These calculated values have been blurred a little, so none is exact

Compound, Case, Functional, Remark, Result
θ-Al2O3, "+3 state of interstitial Cr atoms, unpaired electrons: 3", approximate r2SCAN, "r2SCAN's barrier changed by +0.47 eV from the smaller supercell to the larger, so it may not be converged in the cell's size; In r2SCAN a form with the displaced host atom further from the guest, or the host further rearranged, lies up to 0.2 eV below the lowest compact form", migration enthalpy (along [0 1 0]) 2.35 eV
polar orthorhombic HfO2, "interstitial Fe carrying total charge +3, unpaired electrons: 1", approximate r2SCAN, "If the spin changes on the way, to 5 unpaired electrons, the barrier in r2SCAN could be as low as 2.20 eV; If the spin changes on the way, to 5 unpaired electrons, the barrier in HSE06 could be as low as 2.04 eV; If the spin changes on the way, to 3 unpaired electrons, the barrier in r2SCAN in the smaller cell could be as low as 2.30 eV", migration barrier (along [0 0 1]) 2.81 eV